Sc4Ga4O11 (P1); ML-r2SCAN; K<sub>0</sub>: 157 GPa